# ML estimates for materials that may not exist (not calculations)

[ML-r2SCAN on a learned potential's paths] rhombohedral BiAcS3 (R3c, #161), migration of the Ac interstitial, ion charge: 3, path: the easiest: diffusion barrier = 1.29 eV
[ML-r2SCAN on a learned potential's paths] TiMn2FeNi2O2 (R-3m), O migration by the interstitial mechanism, path: the easiest: diffusion barrier = 1.18 eV
[ML-r2SCAN on a learned potential's paths] cubic Al3FeSe4 (Pm-3m, #221), Se vacancy hopping, path: the easiest: diffusion barrier = 1.34 eV
[ML-r2SCAN+rVV10 on a learned potential's paths] hexagonal InCr3Se3 (P6_3/m, #176), In vacancy hopping, ion charge: 1, path: the easiest: diffusion barrier = 0.65 eV
[ML-r2SCAN+rVV10 on a learned potential's paths] monoclinic C14H14AgN5O3 (P2/c, #13), Ag vacancy hopping, ion charge: 1, path: the easiest: diffusion barrier = 1.70 eV
[ML-HSE06 on a learned potential's paths] rhombohedral Sm2Te3 (R-3m, #166), Te vacancy hopping, ion charge: -2, path: the easiest: diffusion barrier = 1.36 eV
[ML-r2SCAN+rVV10 on a learned potential's paths] cubic Ca3CdTe4 (P-43m, #215), migration of the Ca interstitial, ion charge: 2, path: the easiest: diffusion barrier = 0.56 eV
[ML-r2SCAN on a learned potential's paths] triclinic LuZnAuO2 (P-1, #2), migration of the Zn interstitial, ion charge: 1, path: the easiest: diffusion barrier = 0.35 eV